* Rb3AuGe4 (Pmmn), In at the Ge position (In_Ge), in the growth limit that most favours this defect: ML-r²SCAN with HSE06 band edges (remark: further charges may be stable) formation energy with Fermi level at valence band top (charge -1) 1.29 eV
* Ca2TiO4 (Pnma), Nb at the Ti position (Nb_Ti), in the growth limit that most favours this defect: ML-r²SCAN with HSE06 band edges (remark: further charges may be stable) formation energy with Fermi level at valence band top (charge -1) 7.31 eV
* PbGa2S4 (Fddd), S-on-Ga antisite defect (S_Ga), in the growth limit that most favours this defect: ML-r²SCAN with HSE06 band edges (remark: further charges may be stable) formation energy with Fermi level at valence band top (charge -1) 3.46 eV
* YPO4 (I41/amd), Zr on Y's site, in the growth that favours it most: ML-r²SCAN with HSE06 band edges (remark: further charges may be stable) formation energy with Fermi level at valence band top (charge -1) 9.08 eV
* Li7TaO6 (R3), F at the O position (F_O), in the growth limit that most favours this defect: ML-r²SCAN with HSE06 band edges (remark: further charges may be stable) formation energy with Fermi level at valence band top (charge -1) 7.76 eV
* RbK3Na2I6 (C2/m), vacancy on the I sublattice (V_I), in the growth limit that most favours this defect: ML-r²SCAN+rVV10 with HSE06 band edges (remark: further charges may be stable) formation energy with Fermi level at valence band top (charge -1) 5.59 eV
* BiSe2 (C2/m), F on Se's site, in the growth that favours it most: ML-r²SCAN with HSE06 band edges (remark: further charges may be stable) formation energy with Fermi level at valence band top (charge -1) 2.02 eV
* BaSi6ON8 (Imm2), S at the N position (S_N), in the growth limit that most favours this defect: ML-r²SCAN with HSE06 band edges (remark: further charges may be stable) formation energy with Fermi level at valence band top (charge -1) 8.26 eV